Predictions of a model fitted to DFT (not first-principles results)

With ML-r2SCAN meta-GGA, we obtain for CoGa on amorphous HfO2 (remark: a learned potential made the glass; this method failed a lab check) an effective work function of 3.96 eV.
Calculations on Rh(100) grown on Mg$_4$Ta$_2$O$_9$(0001) with ML-r²SCAN+rVV10 (remark: this method failed a lab check) yield a work of separation of 1.05 J/m².
With an ML model of the study of adsorption in HSE06+D4 (starting from r²SCAN's structures), we obtain for the (11-1) WSi$_2$ surface (P-1, #2) an adsorption energy of CO by HSE06+D4 of -1.87 eV.
Calculations on NaScHf15O32 (Pmm2) with ML-B3LYP yield a static dielectric constant of 23.9.
With ML-r²SCAN+rVV10, we obtain for the NiSi$_2$(110)/Bi$_2$Se$_3$ monolayer contact a unrelaxed work of separation of 0.42 J/m².
Calculations on XeF$_2$(110) grown on InGaO$_3$(0001) with ML-r²SCAN+rVV10 (remark: this method failed a lab check) yield a work of separation of 0.48 J/m².
With ML-r²SCAN+rVV10, we obtain for MoSe$_2$(0001) grown on CuGaS$_2$(101) (remark: this method failed a lab check) a work of separation of 0.26 J/m².
Calculations on Ag$_2$ScGeTe$_4$ (Pmn2$_1$, #31) with ML-r²SCAN+rVV10 yield a shear modulus of 8.2 GPa.
Calculations on the (101) PuCdZn$_2$ surface (P4/mmm, #123) with ML-r2SCAN meta-GGA yield a surface energy of 1.14 J/m2.
Calculations on LaNi$_3$ in contact with Ge(001) with ML-r²SCAN with HSE06 band edges (remark: this method failed a lab check) yield an electron barrier of 0.31 eV.
With ML-r2SCAN meta-GGA, we obtain for Sr$_6$AgIr$_2$ (P6$_3$/mcm, #193) a predicted band gap of 0.00 eV.
With ML-r²SCAN+U+rVV10 and HSE06, we obtain for CaS10SiSn5Sr2 (R-3) a static dielectric constant of 33.7.